{"formula": "B4Cl5La4", "sg": "C2/m", "xc": "ML-r²SCAN", "reflectivity at 550 nm [%]": 26.0}
{"formula": "RhY2Zn3", "sg": "R-3m", "xc": "ML-r²SCAN", "reflectivity at 550 nm [%]": 53.1}
{"formula": "As2Ca", "sg": "P4/nmm", "xc": "ML-r²SCAN", "reflectivity at 550 nm [%]": 54.8}
{"formula": "ordered SrAu2Si1.5Sn0.5", "sg": "P-4m2", "xc": "ML-r²SCAN", "reflectivity at 550 nm [%]": 47.2}
{"formula": "Y3SiSb", "sg": "P41212", "xc": "ML-r2SCAN+rVV10", "reflectivity at 550 nm [%]": 40.5}
{"formula": "Ga3Ag7", "sg": "C2/m", "xc": "ML-r²SCAN", "reflectivity at 550 nm [%]": 78.2}
{"formula": "ordered Nb0.75Ta0.25B2", "sg": "P6/mmm", "xc": "ML-r²SCAN", "reflectivity at 550 nm [%]": 70.5}
{"formula": "RhSb4Sc2Sn2", "sg": "I4/mmm", "xc": "ML-r²SCAN", "reflectivity at 550 nm [%]": 59.0}
{"formula": "Ge4Ti2Zr", "sg": "P-3", "xc": "ML-r²SCAN", "reflectivity at 550 nm [%]": 51.8}
{"formula": "Al8MnY10Zn2", "sg": "P2_1/c", "xc": "ML-r²SCAN", "reflectivity at 550 nm [%]": 54.9}
{"formula": "In5PdSr4", "sg": "P4/mmm", "xc": "ML-r²SCAN", "reflectivity at 550 nm [%]": 60.8}
{"formula": "Al5Ba2Rh5", "sg": "Amm2", "xc": "ML-r²SCAN", "reflectivity at 550 nm [%]": 51.6}
{"formula": "La4CuAu3", "sg": "Pmm2", "xc": "ML-r²SCAN", "reflectivity at 550 nm [%]": 57.6}
{"formula": "PoAg4Au2", "sg": "Cmmm", "xc": "ML-r²SCAN", "reflectivity at 550 nm [%]": 58.5}
{"formula": "Pt2SSe4SnTm8", "sg": "P-3m1", "xc": "ML-r²SCAN", "reflectivity at 550 nm [%]": 31.8}
{"formula": "Ge11La6Ni12Sc", "sg": "C2/m", "xc": "ML-r²SCAN", "reflectivity at 550 nm [%]": 45.0}
{"formula": "CoRh2Sn", "sg": "I4/mmm", "xc": "ML-r²SCAN", "reflectivity at 550 nm [%]": 54.5}
{"formula": "Al3CuNi2Te3", "sg": "P-62m", "xc": "ML-r²SCAN", "reflectivity at 550 nm [%]": 45.0}
{"formula": "Sr4Ir2Pt5", "sg": "P2/m", "xc": "ML-r²SCAN", "reflectivity at 550 nm [%]": 49.4}
{"formula": "AlPd8Sc2", "sg": "P4/mmm", "xc": "ML-r²SCAN", "reflectivity at 550 nm [%]": 60.0}
{"formula": "CaZr2IrCu2Sn3", "sg": "Amm2", "xc": "ML-r²SCAN", "reflectivity at 550 nm [%]": 49.2}
{"formula": "Cu2InPt2Zn", "sg": "C2/m", "xc": "ML-r²SCAN", "reflectivity at 550 nm [%]": 57.7}
{"formula": "As4Ga2LaMg", "sg": "P4mm", "xc": "ML-r²SCAN", "reflectivity at 550 nm [%]": 38.0}
{"formula": "Au2SrY", "sg": "P4/mmm", "xc": "ML-r²SCAN", "reflectivity at 550 nm [%]": 38.1}
{"formula": "As8Sn", "sg": "I4/mmm", "xc": "ML-r²SCAN", "reflectivity at 550 nm [%]": 74.4}
{"formula": "La2ScZn3", "sg": "P6_3/mmc", "xc": "ML-r²SCAN", "reflectivity at 550 nm [%]": 65.9}
{"formula": "Hf4InN2S", "sg": "P-6m2", "xc": "ML-r²SCAN", "reflectivity at 550 nm [%]": 52.4}
{"formula": "Mg3Ir4Si2", "sg": "C2/m", "xc": "ML-r²SCAN", "reflectivity at 550 nm [%]": 50.4}
{"formula": "As12Ga6Mo9Ru3Y10", "sg": "Imm2", "xc": "ML-r²SCAN", "reflectivity at 550 nm [%]": 47.9}
{"formula": "AgAs4Sr3", "sg": "Immm", "xc": "ML-r2SCAN+rVV10", "reflectivity at 550 nm [%]": 32.4}
{"formula": "Au3ScY2", "sg": "P6_3/mmc", "xc": "ML-r²SCAN", "reflectivity at 550 nm [%]": 52.0}
{"formula": "Zn5Zr3", "sg": "Cmcm", "xc": "ML-r²SCAN", "reflectivity at 550 nm [%]": 48.4}